A fitted model's guesses (not simulated directly):

[ML-r2SCAN meta-GGA] tetragonal Ba₃ZrTi₅O₁₂ in P4/nmm: DOS at the Fermi level = 0.177 per eV per atom
[ML-r2SCAN meta-GGA] tetragonal TiTa₂Ir in P4₂/mmc: DOS at the Fermi level = 0.564 per eV per atom
[ML-r2SCAN meta-GGA] orthorhombic Hf₃In₂Ga in Pbcm: DOS at the Fermi level = 0.536 per eV per atom
[ML-r2SCAN meta-GGA] tetragonal Sc₃VPd₁₂ in P4/mmm: DOS at the Fermi level = 0.532 per eV per atom
[ML-r2SCAN meta-GGA] Sc2Ga3Co6Ge7 in Pmm2: DOS at the Fermi level = 0.318 per eV per atom
[ML-r2SCAN meta-GGA] tetragonal Hf₃U₄CdNi₂C₆ in I4/mmm: DOS at the Fermi level = 0.527 per eV per atom
[ML-r2SCAN meta-GGA] cubic Cu₄ZnAg in F-43m: DOS at the Fermi level = 0.323 per eV per atom
[ML-r2SCAN+rVV10] orthorhombic Sr₇Bi₃N₂ in Cmmm: DOS at the Fermi level = 0.414 per eV per atom
[ML-r2SCAN meta-GGA] tetragonal BaSr₃La₁₂ in P4/mmm: DOS at the Fermi level = 1.15 per eV per atom
[ML-r2SCAN meta-GGA] tetragonal Ti₃Pd₁₂In in P4/mmm: DOS at the Fermi level = 0.224 per eV per atom
[ML-r2SCAN+rVV10] hexagonal HfZrBiSb in P-6m2: DOS at the Fermi level = 0.339 per eV per atom
[ML-r2SCAN meta-GGA] orthorhombic Ti₆AgIr₅ in Cmmm: DOS at the Fermi level = 0.83 per eV per atom